Machine-learning estimates, not calculations

crystal & space group & case & theory & remark & result \\
\hline
baddeleyite (ZrO2) & - & lithium replacing a zirconium atom beside barium in place of one zirconium atom & ML-predicted HSE06 & shallow levels aren't counted & transition level above valence band (0/-1) 1 eV \\
wurtzite AlN & - & Sr on the Al sublattice directly beside substitutional Mn on the Al site & ML-estimated HSE06 & shallow levels aren't counted & ε(+2/+1) − E_V 0.26 eV \\
HfZrO4 & Pc & Re in place of one Zr atom paired with Zn at a Hf site, an ordered alloy & ML-HSE06 & shallow levels aren't counted & (-2/-3) level measured from the valence band maximum 4.82 eV \\
diamond cubic Si & - & complex of substitutional O on the Si sublattice and interstitial N & ML-predicted HSE06 & shallow levels aren't counted & energy of the +1/0 transition above the valence band top 0.67 eV \\
β-Ga2O3 & - & Zn on the Ga sublattice next to one Te atom in place of a host O atom & surrogate HSE06 & shallow levels aren't counted & +5/+3 ionization level above the VBM 1.01 eV \\
alpha-quartz SiO2 & P3221 & C on O's site next to interstitial O & ML-predicted HSE06 & shallow levels aren't counted & thermodynamic +2/+1 level above the valence band 1.81 eV \\
Si2N2O & Cmc21 & Cl on O's site next to interstitial vanadium (V, which isn't a vacancy) & estimated HSE & shallow levels aren't counted & (+/2+) defect level above the top of the valence band 3.08 eV \\
alpha-Al2O3 & R-3c & Ge substituting for Al paired with Na replacing an Al atom & surrogate HSE06 & shallow levels aren't counted & (0/-1) level measured from the valence band maximum 1.13 eV \\